Estimates for ideal, clean interfaces

1. Pd20Te7(11-20)/NdPt2(100) interface: ML-r²SCAN+rVV10 work of separation 2.8 J/m²
2. BaNb4O6(001)/V8N(100) interface: ML-r²SCAN+rVV10 work of separation 2.7 J/m²
3. HfTe2(0001)/Gd3BiO3(20-1) interface: ML-r²SCAN+rVV10 (remark: this method failed a lab check: work of separation) work of separation 0.8 J/m²
4. P63/mmc WS2(0001) on Pnna SnWO4(010): ML-r²SCAN+rVV10 work of separation 0.2 J/m²
5. Nb2Se(100)/Cr3C(010) interface: ML-r²SCAN+rVV10 work of separation 3.5 J/m²
6. NdGa2(10-12)/Mg3NF3(100) interface: ML-r²SCAN+rVV10 (remark: this method failed a lab check: work of separation) work of separation 1.2 J/m²
7. YPt3(100)/TaMoN(001) interface: ML-r²SCAN+rVV10 work of separation 2.7 J/m²
8. NbGa3(101)/CoPt(100) interface: ML-r²SCAN+rVV10 work of separation 3.9 J/m²